Properties predicted by machine learning for possibly hypothetical materials:

With ML-DFT (r2SCAN), we obtain for NdCuSiPPd [P3m1, trigonal] an elastic constant (C33) of 199 GPa.
Calculations on Co3IrIn4 [P4/mmm, tetragonal] with ML-DFT (r2SCAN) yield an elastic constant (C33) of 179 GPa.
With ML-DFT (r2SCAN), we obtain for Ta4Co5B5 [I-4, tetragonal] an elastic constant (C33) of 478 GPa.
With ML-DFT (r2SCAN), we obtain for Ag2ScTa [I41/a] an elastic constant (C33) of 154 GPa.
Calculations on Sn3Te2O2 [C2/m] with ML-DFT (r2SCAN) yield an elastic constant (C33) of 46 GPa.
Calculations on Sc2RhPdGa4 [Amm2] with ML-DFT (r2SCAN) yield an elastic constant (C33) of 186 GPa.
Calculations on Hf4GaCo2SiB4As [P-6m2, hexagonal] with ML-DFT (r2SCAN) yield an elastic constant (C33) of 295 GPa.
Calculations on LaMg2OGe [I4mm, tetragonal] with ML-DFT (r2SCAN) yield an elastic constant (C33) of 135 GPa.
Calculations on S5MgSe [P4/mmm, tetragonal] with ML-DFT (r2SCAN) yield an elastic constant (C33) of 63 GPa.
Calculations on Hf6NiTe2 [P-62m, hexagonal] with ML-DFT (r2SCAN) yield an elastic constant (C33) of 203 GPa.
With ML-DFT (r2SCAN), we obtain for Zr4Fe3Ir [Pmmm, orthorhombic] an elastic constant (C33) of 204 GPa.
With ML-DFT (r2SCAN), we obtain for Pd6Au3Te [P21/m, monoclinic] an elastic constant (C33) of 199 GPa.
Calculations on W2Mo6OsC9 [P-62m, hexagonal] with ML-DFT (r2SCAN) yield an elastic constant (C33) of 625 GPa.
Calculations on Ca2CuSi3 [Fmmm, orthorhombic] with ML-DFT (r2SCAN) yield an elastic constant (C33) of 198 GPa.
Calculations on SrZr4Se8 [R-3m, rhombohedral] with ML-r2SCAN+rVV10 yield an elastic constant (C33) of 43 GPa.
With ML-DFT (r2SCAN), we obtain for Zr2Nb3V [P4/mmm, tetragonal] an elastic constant (C33) of 184 GPa.
With ML-r2SCAN+rVV10, we obtain for Rb4OF6 [Pmn21, orthorhombic] an elastic constant (C33) of 40 GPa.
With ML-r2SCAN+U, we obtain for Sr5TiGa4WO17 [P1, triclinic] an elastic constant (C33) of 269 GPa.
With ML-r2SCAN+rVV10, we obtain for C3H18N3Ag3O9S3 [R-3] an elastic constant (C33) of 36 GPa.
With ML-DFT (r2SCAN), we obtain for TbPSe [Pnma] an elastic constant (C33) of 135 GPa.
With ML-DFT (r2SCAN), we obtain for ZrZn7Ni7GePt8 [P-6] an elastic constant (C33) of 260 GPa.
Calculations on ScNi8 [I4/mmm] with ML-DFT (r2SCAN) yield an elastic constant (C33) of 269 GPa.
Calculations on Ta2Ti4Nb16Fe3Ir3 [Amm2, orthorhombic] with ML-DFT (r2SCAN) yield an elastic constant (C33) of 297 GPa.
With ML-DFT (r2SCAN), we obtain for Sr3Ca2Mg4W3N12 [Cm, monoclinic] an elastic constant (C33) of 153 GPa.